At the ML-r2SCAN meta-GGA level, SnAgTlAcF₉ (space group P2₁/m) shows an ε∞ of 2.6.
At the ML-HSE06 with spin-orbit coupling where it matters, over all directions level, Hf₃As₂O₉ (space group P31m) (carriers: electrons) shows an electron effective mass m* of 1.1 m_0.
According to ML-DFT (PBEsol), the (201) surface of HfAs (space group P213) has an electron work function of 4.1 eV.
According to ML-r2SCAN meta-GGA, Gd₄H₇ (space group P-43m) has a predicted bandgap energy of 0.0 eV.
At the ML-r2SCAN meta-GGA level, Ge/Zn site exchange in ZnGe₂ (space group P-1) (charge: 0) shows an antisite pair formation energy (nearby sites) of 0.6 eV.
According to ML-r2SCAN meta-GGA, a (0 1 0)-oriented surface of ZrCO₄ (space group P2/c) has a surface energy γ of 0.6 J/m2.
According to ML-r2SCAN+rVV10, the (100) surface of CsAcS2 (space group Fd-3m) has an ionisation energy of 4.4 eV.
According to ML-r2SCAN+rVV10, AlIn9As9P (space group R3m) (temperature: 300) has a directionally averaged lattice thermal conductivity κl at room temperature for a monoisotopic composition (Peierls–Boltzmann equation, r2SCAN) of 19 W/m·K.